Machine-learning estimates, not calculations

[estimated HSE06] polar orthorhombic HfO2, Be_Hf substitutional defect directly beside Ta occupying one Hf site: binding energy, neutral complex from neutral partners = 3.9 eV
[ML-predicted HSE06] 4H-SiC, Cl atom at an interstitial site beside substitutional In on the Si sublattice (remark: shallow levels aren't counted): transition level above valence band (0/-2) = 2.79 eV